| Crystal | Method | Schottky barrier Φn [eV] |
|---|---|---|
| Ru (0001)/BaO-terminated BaTiO3 (001) | ML-r²SCAN+rVV10 with HSE06 band edges | 2.37 |